Estimates for ideal, clean interfaces

compound & method & W_sep [J m-2] \\
\hline
P63/mmc V2GaC(0001) on Pm-3n Nb3Au(100) & estimated r2SCAN+rVV10 & 4.72 \\
TaSb2(001)/MoN(11-20) & estimated r2SCAN+rVV10 & 3.97 \\